Machine-learning estimates, not calculations

face-centered cubic Pt (110)/rhombohedral Y2C (0001) was studied in ML-r²SCAN+rVV10, where its work of separation per unit area equals 4.6 J/m^2.
Within ML-r²SCAN+rVV10, tetragonal TaO2 (100)/tetragonal TiAl3 (101) is found to have a work of separation per unit area of 2 J/m^2.
Within ML-r²SCAN+rVV10, hexagonal YGa2 (0001)/monoclinic Nb2Se3 (10-1) is found to have a work of separation per unit area of 2.1 J/m^2.
Within ML-r²SCAN+rVV10, Pm-3m LaB6(111) on C2/m As2Te3(100) (remark: this method failed a lab check: work of separation) is found to have a work of separation per unit area of 0.4 J/m^2.